Estimated by a model fitted to DFT

film of Zn(0001) [P63/mmc] on BP(110) [F-43m]; estimated r2SCAN+rVV10 (remark: this method failed a lab check: work of separation); work of separation 1.28 J/m²
I4/mcm Mo5Si3(110) on P-6m2 LiPd(0001); estimated r2SCAN+rVV10; work of separation 3.67 J/m²
film of Pt2Ge(10-11) [P-62m] on Hf2Si(001) [I4/mcm]; estimated r2SCAN+rVV10; work of separation 4.98 J/m²
film of ZrAl3(001) [I4/mmm] on Al2O3(100) [C2/m]; estimated r2SCAN+rVV10 (remark: this method failed a lab check: work of separation); work of separation 0.74 J/m²
film of WN(10-10) [P-6m2] on RuAs2(101) [Pnnm]; estimated r2SCAN+rVV10 (remark: this method failed a lab check: work of separation); work of separation 1.09 J/m²
film of Hf(10-10) [P63/mmc] on PtTe(0001) [R-3m]; estimated r2SCAN+rVV10; work of separation 2.26 J/m²
Zr(0001)/NiSi(011); estimated r2SCAN+rVV10 (remark: this method has passed no lab check, and failed one on pairs that react); work of separation 4.19 J/m²
film of WP2(010) [Cmc21] on InOF(011) [Fddd]; estimated r2SCAN+rVV10 (remark: this method failed a lab check: work of separation); work of separation 0.85 J/m²
film of Rb2HgO2(001) [I4/mmm] on PbTiO3(100) [P4mm]; estimated r2SCAN+rVV10; work of separation 1.61 J/m²
film of Fe4N(110) [Pm-3m] on Sc2Se3(001) [Fddd]; estimated r2SCAN+rVV10 (remark: this method failed a lab check: work of separation); work of separation 1.66 J/m²
Cmmm Nb5B6(010) on Cmc21 WP2(010); estimated r2SCAN+rVV10; work of separation 3.84 J/m²
film of TmAu(100) [Pm-3m] on Sb(01-15) [R-3m]; estimated r2SCAN+rVV10; work of separation 2.11 J/m²
film of Ta2C(0001) [P-3m1] on GdSb(100) [Fm-3m]; estimated r2SCAN+rVV10; work of separation 2.87 J/m²
film of Si3N4(10-10) [P31c] on AlGaAs2(112) [P-4m2] [zincblende (110)]; estimated r2SCAN+rVV10; work of separation 1.78 J/m²
Fd-3m NdPt2(111) on Cmcm BaPd(010); estimated r2SCAN+rVV10; work of separation 1.81 J/m²
film of V3Si(110) [Pm-3n] on IrSb3(110) [Im-3]; estimated r2SCAN+rVV10 (remark: this method failed a lab check: work of separation); work of separation 3.44 J/m²